A fitted model's guesses for real and hypothetical materials:

ML-r2SCAN run on CaSi2Ge5RuPt7 (#99) finished: plasma frequency = 3.77 eV
ML-r2SCAN+rVV10 run on Zr3La5Si5Se5 (#65) finished: plasma frequency = 2.37 eV
ML-r2SCAN run on Cu2NiCo3B3 (#38) finished: plasma frequency = 3.36 eV
ML-r2SCAN run on Nb3GeBRu5 (Cm) finished: plasma frequency = 2.60 eV
ML-r2SCAN run on ZnPtAgSi2 (#119) finished: plasma frequency = 5.55 eV
ML-r2SCAN+U run on Nb7V2O10 (Cmce) finished: plasma frequency = 1.72 eV
ML-r2SCAN run on BiNi2Sr6 (#71) finished: plasma frequency = 1.61 eV
ML-r2SCAN run on ZnPd6Si (#139) finished: plasma frequency = 5.28 eV
ML-r2SCAN run on MgCr4S8 (R3m) finished: plasma frequency = 0.79 eV
ML-r2SCAN run on RhTa2Ti2 (#139) finished: plasma frequency = 4.51 eV
ML-r2SCAN run on Mn9Ti2Hf (#3) finished: plasma frequency = 1.19 eV
ML-r2SCAN run on ordered RhSb0.25As0.75 (#6) finished: plasma frequency = 3.20 eV
ML-r2SCAN run on LaMg2Al (Pbcn) finished: plasma frequency = 2.32 eV
ML-r2SCAN run on Bi3Zn2Ca (#71) finished: plasma frequency = 4.63 eV
ML-r2SCAN run on YbSb2S4 (#62) finished: plasma frequency = 0.85 eV
ML-r2SCAN run on RuMo2S4 (#187) finished: plasma frequency = 2.34 eV
ML-r2SCAN run on Os2CeLaP2O2 (#63) finished: plasma frequency = 1.98 eV
ML-r2SCAN run on Zn2AgTc (#139) finished: plasma frequency = 4.55 eV
ML-r2SCAN run on RhPdSn4Mn5 (#99) finished: plasma frequency = 3.59 eV
ML-r2SCAN run on SnInIrBa (#12) finished: plasma frequency = 3.58 eV
ML-r2SCAN, from the Fermi surface run on Ba2Mg12SiAg3 (Pmn21) finished: mean plasma frequency = 3.19 eV
ML-r2SCAN run on Cu2PoS (#115) finished: plasma frequency = 4.26 eV
ML-r2SCAN run on Re4MoGe4 (#87) finished: plasma frequency = 2.75 eV
ML-r2SCAN run on Mn3AlC (Pm-3m) finished: plasma frequency = 2.72 eV
ML-r2SCAN run on TaV4Fe5 (P4/mmm) finished: plasma frequency = 4.33 eV
ML-r2SCAN run on Rh14CrMg (#123) finished: plasma frequency = 5.30 eV
ML-r2SCAN run on ZnPd3Ni (#15) finished: plasma frequency = 4.37 eV
ML-r2SCAN run on Al3AuLa4 (#123) finished: plasma frequency = 3.10 eV
ML-r2SCAN run on In3ZnSc15Ca (#65) finished: plasma frequency = 1.56 eV
ML-r2SCAN run on Y3Ga3Ag3GePd (#71) finished: plasma frequency = 3.24 eV
ML-r2SCAN run on AuPdMo2Hf4 (#47) finished: plasma frequency = 4.09 eV
ML-r2SCAN+rVV10 run on GaY6P2Te3 (#2) finished: plasma frequency = 2.75 eV